Surrogate-model predictions

formula	theory	remark	result
cubic Ca(111)/tetragonal KAlF4(001) interface	surrogate r²SCAN+rVV10	this method failed a lab check: work of separation	separation work 0.1 J/m2
monoclinic LaNbO4(110)/trigonal TiS2(0001) interface	surrogate r²SCAN+rVV10	-	separation work 0.5 J/m2
tetragonal NbAs(001)/cubic PbSe(100) interface	surrogate r²SCAN+rVV10	this method failed a lab check: work of separation	separation work 2.5 J/m2
PbWO4(001) (scheelite structure)/In(101) interface	surrogate r²SCAN+rVV10	this method failed a lab check: a work of adhesion's change between two substrates	ideal work of separation (W_sep) 0.5 J/m2
cubic BaF2(111)/cubic SrO(100) interface	surrogate r²SCAN+rVV10	-	separation work 0.5 J/m2
hexagonal Tc(0001)/cubic Nb3Al2C(100) interface	surrogate r²SCAN+rVV10	-	separation work 4.5 J/m2
orthorhombic BaTiO3(100)/cubic MgSe2(100) interface	surrogate r²SCAN+rVV10	-	separation work 0.6 J/m2
R-3m RbTmO2(10-11) on R-3m RbDyO2(10-11)	surrogate r²SCAN+rVV10	-	separation work 1.1 J/m2
rhombohedral KTbS2(0001)/trigonal SrSb2O6(10-11) interface	surrogate r²SCAN+rVV10	-	separation work 0.4 J/m2
tetragonal IrO2(110)/tetragonal BaCu2O2(112) interface	surrogate r²SCAN+rVV10	this method failed a lab check: work of separation	separation work 1.9 J/m2
cubic YP(100)/cubic InP(100) interface	surrogate r²SCAN+rVV10	this method failed a lab check: work of separation	separation work 1.3 J/m2
cubic LaPd3(111)/tetragonal FeNi(101) interface	surrogate r²SCAN+rVV10	-	separation work 2.9 J/m2
P63/mmc Hf3Al3C5(0001) on Pnma PrScO3(100)	surrogate r²SCAN+rVV10	this method failed a lab check: work of separation	separation work 2.2 J/m2
Pm-3m YbIn(100) on Pnma Sr2Sn(100)	surrogate r²SCAN+rVV10	this method failed a lab check: work of separation	separation work 1.7 J/m2
Fm-3m Ni(111) on Pm-3m Cu3Au(110)	surrogate r²SCAN+rVV10	-	separation work 3.2 J/m2
monoclinic Ni3Sn4(20-1)/orthorhombic V6Si5(010) interface	surrogate r²SCAN+rVV10	-	separation work 3.1 J/m2
I4/mcm Zr2Ni(101) on Fm-3m ZrN(100)	surrogate r²SCAN+rVV10	-	separation work 2.9 J/m2
orthorhombic MoP2(111)/hexagonal NbB2(10-11) interface	surrogate r²SCAN+rVV10	-	separation work 2.3 J/m2
cubic TbAs(100)/orthorhombic LaYO3(001) interface	surrogate r²SCAN+rVV10	this method failed a lab check: work of separation	separation work 1.1 J/m2
tetragonal ZrS(001)/cubic La2Sn2O7(100) interface	surrogate r²SCAN+rVV10	this method failed a lab check: work of separation	separation work 1 J/m2
C2/m Pt3Si(10-1) on I-42d ZnGeP2(110)	surrogate r²SCAN+rVV10	this method failed a lab check: work of separation	separation work 2.1 J/m2
Fm-3m HoS(100) on I4/mmm Gd2BiO2(001)	surrogate r²SCAN+rVV10	-	separation work 2.1 J/m2
cubic LuRh2(100)/cubic Pd(100) interface	surrogate r²SCAN+rVV10	-	separation work 4.2 J/m2
hexagonal Ru(10-10)/monoclinic Ni3Sn4(20-1) interface	surrogate r²SCAN+rVV10	-	separation work 3.6 J/m2
monoclinic Ni3Sn4(100)/orthorhombic CdP2(010) interface	surrogate r²SCAN+rVV10	this method failed a lab check: work of separation	separation work 1.4 J/m2
Pm-3m MgPd(100) on Fd-3m LiGa(100)	surrogate r²SCAN+rVV10	-	separation work 3.4 J/m2
cubic LuS(100)/tetragonal LaOBr(001) interface	surrogate r²SCAN+rVV10	this method failed a lab check: work of separation	separation work 0.4 J/m2
P-3m1 Pr2O2S(01-11) on R-3m LaCuO2(01-12)	surrogate r²SCAN+rVV10	-	separation work 1 J/m2
hexagonal PtSb(10-10)/orthorhombic LaInO3(100) interface	surrogate r²SCAN+rVV10	this method failed a lab check: work of separation	separation work 0.8 J/m2
cubic TiC(100)/hexagonal Pm(0001) interface	surrogate r²SCAN+rVV10	-	separation work 2.6 J/m2
cubic ZrN(100)/hexagonal PrBr3(11-20) interface	surrogate r²SCAN+rVV10	this method failed a lab check: work of separation	separation work 0.6 J/m2
Pnma Ru2Si(100) on Pmmn TaNi3(001)	surrogate r²SCAN+rVV10	-	separation work 4.9 J/m2